Machine-learning estimates, not calculations

Na on In's site next to interstitial O in zinc-blende InP (F-43m) was studied in ML-predicted HSE06, where its binding energy for Fermi energy at the conduction band edge (energy cost of separating the pair) equals 0.3 eV.
Within ML-HSE06, substitutional fluorine on the oxygen site paired with sodium at an interstitial site in hafnium oxide (No. 29) is found to have a binding energy for Fermi energy at the conduction band edge (energy cost of separating the pair) of 0.91 eV.